# Estimates from a network trained on simulations for possibly hypothetical materials (not calculations)

crystal; space group; case; method; ionization energy [eV]
Ba₆B₃P₄N₂F₃; P2₁/c, No. 14; (001) surface plane, from the bulk band edges; ML-DFT-r2SCAN; 3.28
Rb₂CdCuHg₃F₁₂; P-1, No. 2; (011) surface plane, from the bulk band edges; ML-DFT-r2SCAN; 6.44
TlInO₂; I-42d, No. 122; (110) surface plane, from the bulk band edges; ML-DFT-r2SCAN; 5.46
MgBeTe2; I-42d; (301) surface, from the bulk band edges; ML-DFT-HSE06; 5.96
BaAg₂GeF₈; P2/m, No. 10; (001) surface plane, from the bulk band edges; ML-DFT-r2SCAN; 5.05
ordered Mg₀.₁₂₅Zn₀.₈₇₅Te; F-43m, No. 216; (100) surface plane, from the bulk band edges; ML-DFT-r2SCAN; 5.28
CoTlCl₅; Immm, No. 71; (010) surface plane, from the bulk band edges; ML-DFT-HSE06; 8.20
Cs₂Pd₃S₄; Fmmm, No. 69; (111) surface plane, from the bulk band edges; ML-DFT-HSE06; 4.72